{"formula": "Cd2NiO4", "sg": "P4122", "xc": "ML-r²SCAN+U shifted to the HSE06 gap", "n_o(589 nm)": 3.03}
{"formula": "PdLi2Cl6", "sg": "P-31m", "xc": "ML-r²SCAN shifted to the HSE06 gap+SOC", "n_o(589 nm)": 2.48}
{"formula": "Sb3SF7", "sg": "P3m1", "xc": "ML-r²SCAN+U+rVV10 shifted to the HSE06 gap", "n_o(589 nm)": 1.99}
{"formula": "Cr6Bi5Mo4S20", "sg": "P63/mmc", "xc": "ML-r²SCAN shifted to the HSE06 gap", "n_o(589 nm)": 4.35}